# Values estimated by a neural network for materials that may not exist (not first-principles results)

With ML-r2SCAN+rVV10, we obtain for an Ir (111)/calcite-type MgCO$_3$ (10−14) stack (remark: this method failed a lab check) a W$_{sep}$ of 0.58 J/m^2.
Calculations on orthorhombic SrCaZnS$_3$ [Pnma] with ML-HSE06 yield a formation enthalpy of -1.83 eV per atom.
Calculations on BN (0001) (P6$_3$/mmc) on MgB$_2$ (10-10) (P6/mmm) with ML-r2SCAN+rVV10 (remark: this method failed a lab check) yield a W$_{sep}$ of 0.47 J/m^2.
Calculations on TiCrPt6 [P-6m2] with ML-r2SCAN yield a formation enthalpy of -0.59 eV per atom.
Calculations on orthorhombic SrFe$_2$O$_4$ [Pnma] with ML-HSE06 yield an ε$_{inf}$ of 5.12.
Calculations on interstitial silver diffusion in hexagonal ErAgGe [P-62m] (path: the easiest) with ML-r2SCAN on a learned potential's paths yield a diffusion barrier of 0.26 eV.
Calculations on Ba4Ca2Al4Ag5Sn6 [P-4m2] with ML-r2SCAN yield a Drude plasma frequency of 2.80 eV.
Calculations on N as a dilute alloying solute in hexagonal silver [P6$_3$/mmc] with ML-r2SCAN yield an E$_{sol}$ relative to the pure solute element of 2.67 eV.